Approximate values from a learned model for materials that may not exist (not calculations).

Task: estimate the ML-r2SCAN with HSE06 band edges result for yttrium-site manganese in Sr₆Y₂Al₄O₁₅ (space group No. 5) (optimal growth conditions for forming the defect) (remark: further charges may be stable).
Answer: formation energy with Fermi level in mid gap 0.97 eV

Q: What does ML-r2SCAN+rVV10 with HSE06 band edges give for a Sn dopant on an As site (Sn_{As}) in tetragonal InGaAs2 (space group P-4m2) (under the most favorable growth conditions for the defect) (remark: further charges may be stable)?
A: The formation energy with Fermi level in mid gap is 1.02 eV.

Task: estimate the ML model of the study of a defect (r2SCAN, against HSE06's band edges) result for a K interstitial (K_{i}) in tetragonal ScHf2O4(AsO4) (space group I-42m) (remark: further charges may be stable).
Answer: defect's formation energy in mid-gap, under the growth that favours it 7.51 eV

Task: estimate the ML-r2SCAN+rVV10 with HSE06 band edges result for In on Bi's site in BiInTe3 (space group R3m) (in the growth that favours it most) (remark: further charges may be stable).
Answer: formation energy with Fermi level in mid gap 0.09 eV

Q: What does ML-r2SCAN+rVV10 with HSE06 band edges give for an As-site vacancy (V_{As}) in orthorhombic Cs2LiAlAs2 (space group Cmce) (under the most favorable growth conditions for the defect) (remark: further charges may be stable)?
A: The formation energy with Fermi level in mid gap is 1.00 eV.

Q: What does ML-r2SCAN with HSE06 band edges give for a H interstitial (H_{i}) in tetragonal Ge5Te2S8 (space group I-4) (under the most favorable growth conditions for the defect) (remark: further charges may be stable)?
A: The formation energy with Fermi level in mid gap is 1.16 eV.

Task: estimate the ML-r2SCAN with HSE06 band edges result for an O-site vacancy (V_{O}) in rhombohedral ZnZrO3 (space group R3c) (under the most favorable growth conditions for the defect) (remark: further charges may be stable).
Answer: formation energy with Fermi level in mid gap 0.98 eV

Q: What does an ML model of the study of a defect (r2SCAN, against HSE06's band edges) give for interstitial H in PbZrO3 (space group Pbam) (remark: further charges may be stable)?
A: The defect's formation energy in mid-gap, under the growth that favours it is 0.72 eV.

Q: What does ML-r2SCAN with HSE06 band edges give for antisite Be on the Zn sublattice (Be_{Zn}) in tetragonal BeZn3Se4 (space group I-42m) (under the most favorable growth conditions for the defect) (remark: further charges may be stable)?
A: The formation energy with Fermi level in mid gap is 0.05 eV.

Task: estimate the ML-r2SCAN+rVV10 with HSE06 band edges result for Sn vacancy in In4SnS4 (space group Pa-3) (in the growth that favours it most) (remark: further charges may be stable).
Answer: formation energy with Fermi level in mid gap 2.63 eV

Q: What does ML-r2SCAN+rVV10 with HSE06 band edges give for a Ca dopant on a Sr site (Ca_{Sr}) in hexagonal Ba3Sr3Sb2N2 (space group P6_3/mmc) (under the most favorable growth conditions for the defect) (remark: further charges may be stable)?
A: The formation energy with Fermi level in mid gap is 0.22 eV.

Task: estimate the ML-r2SCAN with HSE06 band edges result for a Co interstitial (Co_{i}) in monoclinic HfF4 (space group P2_1/c) (under the most favorable growth conditions for the defect) (remark: further charges may be stable).
Answer: formation energy with Fermi level in mid gap 1.39 eV

Q: What does ML-r2SCAN with HSE06 band edges give for an In-site vacancy (V_{In}) in tetragonal KLi3In4S8 (space group I-42d) (under the most favorable growth conditions for the defect) (remark: further charges may be stable)?
A: The formation energy with Fermi level in mid gap is 2.45 eV.

Task: estimate the ML model of the study of a defect (r2SCAN+rVV10, against HSE06's band edges) result for a H interstitial (H_{i}) in orthorhombic GaAl3Sb4 (space group Pmn2_1) (remark: further charges may be stable).
Answer: defect's formation energy in mid-gap, under the growth that favours it 1.59 eV

Task: estimate the ML model of the study of a defect (r2SCAN, against HSE06's band edges) result for a Mg interstitial (Mg_{i}) in triclinic BiNbO4 (remark: further charges may be stable).
Answer: defect's formation energy in mid-gap, under the growth that favours it 1.13 eV

Task: estimate the ML-r2SCAN+rVV10 with HSE06 band edges result for a Zn dopant on a Ge site (Zn_{Ge}) in stannite Cu2CdGeTe4 (under the most favorable growth conditions for the defect) (remark: further charges may be stable).
Answer: formation energy with Fermi level in mid gap 0.85 eV

Q: What does ML-r2SCAN with HSE06 band edges give for a N dopant on an O site (N_{O}) in tetragonal SrTe3O8 (space group P4_2/m) (under the most favorable growth conditions for the defect) (remark: further charges may be stable)?
A: The formation energy with Fermi level in mid gap is 3.75 eV.

Q: What does ML-r2SCAN with HSE06 band edges give for a Li dopant on a Mg site (Li_{Mg}) in tetragonal Mg5SeS4 (space group I4/mmm) (under the most favorable growth conditions for the defect) (remark: further charges may be stable)?
A: The formation energy with Fermi level in mid gap is -0.36 eV.

Task: estimate the ML-r2SCAN+rVV10 with HSE06 band edges result for a W-site vacancy (V_{W}) in orthorhombic WMoS4 (space group Amm2) (under the most favorable growth conditions for the defect) (remark: further charges may be stable).
Answer: formation energy with Fermi level in mid gap 3.91 eV

Q: What does ML-r2SCAN+rVV10 with HSE06 band edges give for interstitial Ra (Ra_{i}) in orthorhombic FrRbRaSrBi2 (space group Pmc2_1) (under the most favorable growth conditions for the defect) (remark: further charges may be stable)?
A: The formation energy with Fermi level in mid gap is 0.63 eV.

Task: estimate the ML-r2SCAN with HSE06 band edges result for an Y dopant on a Ca site (Y_{Ca}) in olivine-type Ca2SiS4 (under the most favorable growth conditions for the defect) (remark: further charges may be stable).
Answer: formation energy with Fermi level in mid gap 0.11 eV

Q: What does ML-r2SCAN+rVV10 with HSE06 band edges give for a N dopant on a Te site (N_{Te}) in rhombohedral InSiTe (space group R-3m) (under the most favorable growth conditions for the defect) (remark: further charges may be stable)?
A: The formation energy with Fermi level in mid gap is 2.80 eV.

Task: estimate the ML-r2SCAN+rVV10 with HSE06 band edges result for a S-site vacancy (V_{S}) in orthorhombic AgCd2AlS4 (space group Cmce) (under the most favorable growth conditions for the defect) (remark: further charges may be stable).
Answer: formation energy with Fermi level in mid gap 2.29 eV

Q: What does ML-r2SCAN with HSE06 band edges give for a B-site vacancy (V_{B}) in orthorhombic BAsO4 (space group Cmcm) (under the most favorable growth conditions for the defect) (remark: further charges may be stable)?
A: The formation energy with Fermi level in mid gap is 4.90 eV.